Estimates for ideal, clean interfaces

Compound, Method, Remark, Ideal work of separation [J/m^2]
MnPt (110) [P4/mmm] on InP (111)B [F-43m], surrogate r2SCAN+rVV10, this method failed a lab check: work of separation, 2.27
Be (0001)/LaOBr (001) (matlockite structure), surrogate r2SCAN+rVV10, this method failed a lab check: a work of adhesion's change between two substrates, 0.19
Pt (100) [Fm-3m] on ZnAs2 (100) [P2_1/c], surrogate r2SCAN+rVV10, this method failed a lab check: work of separation, 2.79
TaON (100) [P2_1/c] on PbTe (100) [Fm-3m], surrogate r2SCAN+rVV10, -, 0.46
Ti2O (01-11) [P-3m1] on GaAs (100) [F-43m], surrogate r2SCAN+rVV10, this method failed a lab check: work of separation, 2.19
HfO2 (001) [P4_2/nmc] on CsS (011) [Immm], surrogate r2SCAN+rVV10, -, 0.36
Ti (10-10) [P6_3/mmc] on NbPd3 (112) [I4/mmm], surrogate r2SCAN+rVV10, -, 4.57
TaSi2 (10-10) [P6_422] on Cu3NbS4 (110) [P-43m], surrogate r2SCAN+rVV10, this method failed a lab check: work of separation, 1.76
Ti3Al (10-10) [P6_3/mmc] on SrAgP (0001) [P6_3/mmc], surrogate r2SCAN+rVV10, this method failed a lab check: work of separation, 2.39
Cmcm Fe3Al2Si4(010) on Fm-3m ThN(110), surrogate r2SCAN+rVV10, -, 2.77
Zr (0001)/MgTiO3 (0001) (ilmenite structure), surrogate r2SCAN+rVV10, this method failed a lab check: a work of adhesion's change between two substrates, 1.87
Ru4Si3 (010) [Pnma] on Bi2GeO5 (100) [Cmc2_1], surrogate r2SCAN+rVV10, this method failed a lab check: work of separation, 1.86
Hf5Si3 (10-10) [P6_3/mcm] on HoMg (110) [Pm-3m], surrogate r2SCAN+rVV10, -, 2.94
Pd4S (100) [P-42_1c] on Al4C3 (0001) [R-3m], surrogate r2SCAN+rVV10, this method failed a lab check: work of separation, 2.37
Si2N2O (100) [Cmc2_1] on HfO2 (110) [Fm-3m], surrogate r2SCAN+rVV10, -, 1.24
R-3m Y2C(0001) on P63mc AlN(0001)A, surrogate r2SCAN+rVV10, this method failed a lab check: work of separation, 3.41